Properties predicted by machine learning for known or invented materials (not calculations):

a-Al2O3 covered by largely disordered IrPb, with 4.5 O/nm² at the interface by ML-DFT-r2SCAN (remark: a learned potential made the glass) → unrelaxed Wad 1.6 J/m^2
La3Sb2S (Immm), (051) surface by ML-r2SCAN+rVV10 → surface energy σ 0.7 J/m^2